Estimated by a model fitted to DFT

When a P-3m1 SrMg₂N₂(0001)/P-31m SrSb₂O₆(11-20) stack is calculated with ML-estimated r²SCAN+rVV10, the work of separation is 1.46 J/m².